Output of a DFT surrogate for materials that may not exist (not simulated directly)

According to ML-r2SCAN, lanthanum lutetium copper germanide (LaLu5Cu2Ge6) [P4/mbm] has a resistivity ρ at 300 K of 65 μΩ·cm.
At the ML-r2SCAN level, intermetallic SmMgAl3Pt4 [I-4] shows a resistivity ρ at 300 K of 31.1 μΩ·cm.
According to ML-r2SCAN, Ti8Tl3Cu9S2 [Pmn21] has a resistivity ρ at 300 K of 106 μΩ·cm.
At the ML-PBEsol + spin-orbit coupling level, Na7GeC42 [P4/mcc] shows a resistivity ρ at 300 K of 7.1 μΩ·cm.
At the ML-r2SCAN level, intermetallic Ac2MgIn [Fm-3m] shows a resistivity ρ at 300 K of 68 μΩ·cm.
At the ML-r2SCAN level, titanium phosphide (Ti5P2) [C2/c] shows a resistivity ρ at 300 K of 161 μΩ·cm.
According to ML-r2SCAN, Pd8Ge2P [C2/m] has a resistivity ρ at 300 K of 18.9 μΩ·cm.
At the ML-r2SCAN level, BiSn9Co7NbCa7 [P4/nmm] shows a resistivity ρ at 300 K of 56 μΩ·cm.